Machine-learning estimates for possibly hypothetical materials.

| crystal | symmetry | case | method | remark | result |
|---|---|---|---|---|---|
| Ga7AlO12 | P-1 | Au interstitial defect | an ML model of the study of a defect (r²SCAN, against HSE06's band edges) | further charges may be stable | defect's formation energy in mid-gap, under the growth that favours it 4.8 eV |
| Ti3NbPd2 | P4/mmm | - | ML-r2SCAN | - | bulk modulus 153 GPa |
| Sc3O5Br | Pmn2_1 | - | ML-r²SCAN+U | without LO-TO splitting | highest zone-center phonon frequency 758 cm-1 |
| K2Mn2(La2O4)3·2H2O | P2_1/c | - | ML-r²SCAN+U+rVV10 | - | mean electron effective mass 4 m_e |
| K6Ga12Ge13Sn4Sb5 | F-43m | (211) surface | ML-r²SCAN+rVV10 | - | surface energy 0.7 J/m2 |
| Li6CaCeO6 | P-31c | - | ML-r2SCAN | - | hole mass 3.1 m_e |
| GdAgSe2(12-38) | R-3m | - | ML-r²SCAN+rVV10 | - | ionization energy 5.4 eV |
| Ti7MgIr8 | Pm-3m | - | ML-r2SCAN | - | formation energy -0.9 eV/atom |